Estimated by a model fitted to DFT

1. polar orthorhombic hafnium dioxide, migration of the phosphorus interstitial, 1+ charge state: estimated r²SCAN migration barrier 1.37 eV
2. elemental silicon-I, zinc at a substitutional site adjacent to magnesium at a substitutional site: estimated HSE06 binding energy (positive if they attract) (Mg_Si(0) + Zn_Si(-1) → Mg_Si–Zn_Si(-1)) 1.78 eV
3. zinc-blende SiGe (space group F-43m), Sb on Si's site next to interstitial vanadium (V, which isn't a vacancy), an ordered alloy: ML-HSE06 binding energy (positive if they attract) (Sb_Si(+1) + vanadium_i(+1) → Sb_Si–vanadium_i(+2)) -0.15 eV
4. beta-Ga2O3 (space group C2/m), interstitial F next to interstitial Fe: surrogate HSE06 binding energy (positive if they attract) (Fermi level at the host's own trapped hole's level) 0.01 eV
5. bixbyite indium sesquioxide, migration of the chromium interstitial, 2+ charge state: estimated r²SCAN migration barrier 1.23 eV
6. zinc-blende GaP (space group F-43m), I on P's site next to interstitial Li: surrogate HSE06 (remark: shallow levels aren't counted) transition level above valence band (+3/+1) 1.49 eV
7. cuprite dicopper oxide, tin substituting for copper adjacent to beryllium substituting for copper: surrogate HSE06 (remark: shallow levels aren't counted) transition level above valence band (+2/+1) 0.96 eV
8. GeO2 (space group P42/mnm), Y migration by the interstitial mechanism, rutile, charge +3: surrogate HSE06 migration barrier 0.89 eV
9. wurtzite aluminium nitride, tungsten substituting for aluminum adjacent to tin substituting for aluminum: ML-estimated HSE06 binding energy (positive if they attract) (Sn_Al(-1) + W_Al(-1) → Sn_Al–W_Al(-2)) 0.56 eV
10. zinc blende ZnS, migration of the germanium interstitial, 1+ charge state: ML-estimated r²SCAN migration barrier 0.73 eV
11. CuAu-I ordered InGaAs2 (space group P-4m2), Mg on In's site next to Ta on In's site, an ordered alloy: estimated HSE06 binding energy (positive if they attract) (Fermi level at the conduction band's bottom) 0.25 eV
12. hafnium zirconate (space group No. 7), interstitial manganese adjacent to interstitial manganese, an ordered alloy: ML-estimated HSE06 binding energy (positive if they attract) (Mn_i(+1) + Mn_i(+2) → Mn_i–Mn_i(+3)) 0.38 eV
13. romarchite (stannous oxide), interstitial cobalt adjacent to interstitial carbon: ML-predicted HSE06 (remark: shallow levels aren't counted) transition level above valence band (+2/+1) 0.21 eV
14. tetragonal strontium titanium oxide (space group No. 140), silicon substituting for strontium adjacent to nickel substituting for strontium: ML-HSE06 (remark: shallow levels aren't counted) transition level above valence band (+3/+2) 0.39 eV
15. Y2O3 (space group Ia-3), P migration by the vacancy mechanism, bixbyite, on O's site, paired with a vacancy of O, charge +1: ML-estimated HSE06 migration barrier 2.01 eV
16. alpha-beryllia, interstitial chromium adjacent to phosphorus substituting for oxygen: ML-estimated HSE06 binding energy (positive if they attract) (P_O(-1) + Cr_i(-2) → P_O–Cr_i(-3)) -0.2 eV
17. alpha-quartz silicon dioxide, interstitial copper adjacent to arsenic substituting for silicon: ML-predicted HSE06 binding energy (positive if they attract) (As_Si(-1) + Cu_i(+1) → As_Si–Cu_i(0)) 2.2 eV
18. rock salt magnesia, interstitial fluorine adjacent to a magnesium vacancy: estimated HSE06 binding energy (positive if they attract) (v_Mg(-2) + F_i(0) → v_Mg–F_i(-2)) 1.19 eV
19. 4H-carborundum (space group No. 186), silicon antisite on the carbon site adjacent to bismuth substituting for silicon: estimated HSE06 (remark: shallow levels aren't counted) transition level above valence band (+2/+1) 0.08 eV
20. alpha-Al2O3 (space group R-3c), Ca on Al's site next to Cd on Al's site: surrogate HSE06 (remark: shallow levels aren't counted) transition level below conduction band (0/-1) 6.94 eV
21. 2H-WSe2 (space group P63/mmc), Ba on W's site next to Mg on W's site: surrogate HSE06 binding energy (positive if they attract) (between neutral defects) 2.2 eV
22. 2H-WS2 (space group P63/mmc), Mo on W's site next to interstitial Na: surrogate HSE06 binding energy (positive if they attract) (Fermi level at the valence band's top) -0.1 eV
23. ZnTe (space group F-43m), Fe migration by the interstitial mechanism, zinc-blende, charge 0: ML-predicted r²SCAN migration barrier 0.51 eV
24. rhombohedral yttrium oxide fluoride, migration of the bromine interstitial, 1+ charge state: ML-estimated r²SCAN migration barrier 1.28 eV
25. cubic scandium(III) oxide (space group No. 206), interstitial hydrogen adjacent to zirconium substituting for scandium: ML-predicted HSE06 binding energy (positive if they attract) (Zr_Sc(-1) + H_i(-1) → Zr_Sc–H_i(-2)) 0 eV
26. monoclinic ZrO2 (space group P21/c), Se on O's site next to interstitial F: ML-estimated HSE06 (remark: shallow levels aren't counted) transition level below conduction band (+3/+2) 4.06 eV
27. Y3Al5O12 (space group Ia-3d), Ta migration by the interstitial mechanism, garnet, charge +5: estimated r²SCAN migration barrier 1.86 eV
28. c-boron nitride, interstitial lithium adjacent to a nitrogen antisite on the boron site: ML-predicted HSE06 binding energy (positive if they attract) (between neutral defects) 3.29 eV
29. diamond-cubic germanium, interstitial nickel adjacent to sulfur at a substitutional site: ML-HSE06 binding energy (positive if they attract) (between neutral defects) 0.46 eV
30. La2O3 (space group P-3m1), Ta migration by the interstitial mechanism, hexagonal, charge +5: ML-r²SCAN migration barrier 1.97 eV
31. C (space group Fd-3m), Sn on C's site next to interstitial Cr: ML-HSE06 binding energy (positive if they attract) (Sn_C(0) + Cr_i(+2) → Sn_C–Cr_i(+2)) 0.77 eV
32. hafnium orthosilicate (space group No. 141), beryllium substituting for hafnium adjacent to aluminum substituting for hafnium: ML-predicted HSE06 binding energy (positive if they attract) (Fermi level at the valence band's top) 0.68 eV